{"formula": "Ca₃BeTe₄", "sg": "#121", "case": "Be–Ca exchange defect, charge: 0", "xc": "ML-r2SCAN+rVV10", "site-exchange energy for two neighboring atoms [eV]": 0.83}
{"formula": "Pr₇Np₂Nb₆InO₃₂", "sg": "#5", "case": "In–Pr exchange defect, charge: 0", "xc": "ML-r2SCAN+U", "site-exchange energy for two neighboring atoms [eV]": 1.08}
{"formula": "NbNi₁₂Ge₃", "sg": "#123", "case": "Ge–Ni exchange defect, charge: 0", "xc": "ML-DFT (r2SCAN)", "site-exchange energy for two neighboring atoms [eV]": 1.17}
{"formula": "RhPdRu", "sg": "#62", "case": "Ru–Pd exchange defect, charge: 0", "xc": "ML-DFT (r2SCAN)", "site-exchange energy for two neighboring atoms [eV]": 0.04}
{"formula": "LuRu2O2C", "sg": "I4/mmm", "case": "O and Ru on each other's sites, charge: 0", "xc": "ML-DFT (r2SCAN)", "site-exchange energy for two neighboring atoms [eV]": 5.47}
{"formula": "Ba₃Sc₂(PO₄)₄", "sg": "#14", "case": "Ba–P exchange defect, charge: 0", "xc": "ML-DFT (r2SCAN)", "site-exchange energy for two neighboring atoms [eV]": 6.68}
{"formula": "YV₂Cu₃B₃O₁₄", "sg": "#2", "case": "V–Cu exchange defect, charge: 0", "xc": "ML-DFT (r2SCAN)", "site-exchange energy for two neighboring atoms [eV]": 2.56}
{"formula": "Mn₅CuAl₆", "sg": "#10", "case": "Mn–Cu exchange defect, charge: 0", "xc": "ML-DFT (r2SCAN)", "site-exchange energy for two neighboring atoms [eV]": 0.10}
{"formula": "Y₃Pt", "sg": "#62", "case": "Pt–Y exchange defect, charge: 0", "xc": "ML-DFT (r2SCAN)", "site-exchange energy for two neighboring atoms [eV]": 3.47}
{"formula": "VSn₂", "sg": "#71", "case": "Sn–V exchange defect, charge: 0", "xc": "ML-DFT (r2SCAN)", "site-exchange energy for two neighboring atoms [eV]": 2.10}
{"formula": "EuMgGe", "sg": "#62", "case": "Eu–Mg exchange defect, charge: 0", "xc": "ML-DFT (r2SCAN)", "site-exchange energy for two neighboring atoms [eV]": 1.50}
{"formula": "Ge₂Te₃", "sg": "#12", "case": "Ge–Te exchange defect, charge: 0", "xc": "ML-r2SCAN+rVV10", "site-exchange energy for two neighboring atoms [eV]": 1.40}